Estimates, from a fitted model

# ML-estimated modulus of rigidity [GPa]; ML-estimated Debye θ [K]; ML-estimated bulk modulus [gigapascals]
Hf2NNa: 51 269 100
Ga0.16Al1.84O3: 140 936 240
Cr3Sn [Cmcm]: 64 391 120
molybdenum monocarbide: 240 756 350
TbInCo [Cmcm]: 40 262 80
AsTi2: 72 395 140
Sr0.3Ca0.7O2: 45 454 90
ErMn2O2: 63 365 110